Learned estimates of DFT results for known or invented materials (not simulated directly).

## Cl10 I2 Np3 O5 (Cmm2)
ML-DFT-HSE06 results
predicted Eg: 1.10 eV

## Rh3 Ru1 V2 (P2/m)
ML-r2SCAN, from the Fermi surface results
mean plasma energy ħω_p: 4.42 eV

## Pt1 Tc1(2 0 1) surface (P4/mmm)
ML-DFT-r2SCAN results
work function φ: 4.89 eV

## amorphous Zn0.62Si0.15W0.13Ge0.1O1.51
ML-r2SCAN+rVV10 results
remark: a learned potential made the glass
Young's modulus (Y): 74 GPa

## Co5 Ni2 Zn3 (Pnma)
ML-DFT-r2SCAN results
predicted Eg: 0.00 eV

## V2Te2O9 (P21/c), interstitial H
ML-r2SCAN with HSE06 band edges results
remark: further charges may be stable
charge-state transition level (+1/0) referenced to the VBM: 2.05 eV

## SnSe monolayer in contact with PtTe2
ML-r2SCAN+rVV10 results
unrelaxed work of separation W_sep: 0.39 J m⁻²

## Zn3GaAlSe6 (R3), Mg on Al's site
ML-r2SCAN with HSE06 band edges results
remark: further charges may be stable
charge-state transition level (0/−1) referenced to the VBM: 0.49 eV

## CoC2O4·2H2O (C2/c)
ML-r2SCAN+U+rVV10 results
rigidity modulus: 16.5 GPa

## Ta4Zn3TeO16 (C2/m)
ML-DFT-r2SCAN results
εs: 27.8

## N4 Sr5 Zn1 (P2/m)
ML-DFT-HSE06 results
heat of formation: -0.50 eV/atom

## Ag1 Bi1 Ga1 Y5 (Fmmm)
ML-DFT-r2SCAN results
incompressibility: 59 GPa

## junction between β-Al0.25In0.25Ga1.5O3 and β-(Al0.75Ga0.25)2O3, coherently strained to (001)-oriented β-AlIn0.5Ga0.5O3
an ML model of a dielectric-dependent hybrid + SOC results
remark: this method failed a lab check
valence band offset of β-Al0.25In0.25Ga1.5O3 with respect to β-Al1.5Ga0.5O3: 0.28 eV

## In5 Pd1 Sm1 (P4_332)
ML-DFT-r2SCAN results
rigidity modulus: 30.1 GPa

## junction between β-Al1.25In0.25Ga0.5O3 and β-AlIn0.25Ga0.75O3, coherently strained to (−201)-oriented β-Al0.25Ga1.75O3
an ML model of a dielectric-dependent hybrid + SOC results
remark: this method failed a lab check
valence band offset of β-Al1.25In0.25Ga0.5O3 with respect to β-AlIn0.25Ga0.75O3: -0.07 eV

## Sr2GaSi3 (Fmmm)
ML-DFT-r2SCAN results
predicted Eg: 0.00 eV

## Zn(0001) on Y2O3(110) (bixbyite structure)
ML-r2SCAN+rVV10 with HSE06 band edges results
φBn: 2.13 eV

## amorphous Al52Ti48 oxynitride with 54% N
ML-r2SCAN+rVV10 results
remark: a learned potential made the glass
material density: 3.67 g/cm³

## In0.1875Al0.625Ga0.1875N/In0.1875Al0.5Ga0.3125N on GaN(0001)
ML-HSE06 + SOC results
remark: this method failed a lab check
conduction band offset of In0.1875Al0.5Ga0.3125N with respect to In0.1875Al0.625Ga0.1875N: -0.14 eV

## Au8 Bi7 O24 Y1 (Pm)
ML-DFT-r2SCAN results
electron band mass: 1.05 m0

## amorphous Al41Hf33Ta26 oxide
ML-r2SCAN+rVV10 results
remark: a learned potential made the glass
Young's modulus (Y): 134 GPa

## Ag2 C2 La1 O8 Rb7 (Cm)
ML-r2SCANh results
εs: 8.3

## junction between InAsP (50% P) and In0.625Al0.1875Ga0.1875As, coherently strained to (001)-oriented InP
ML-HSE06 + SOC results
remark: this method failed a lab check
conduction band offset of In0.625Al0.1875Ga0.1875As with respect to InAs0.5P0.5: 0.07 eV

## Cl1 Mo1 S1 (F-43m)
ML-DFT-HSE06 results
high-frequency dielectric constant ε∞: 7.02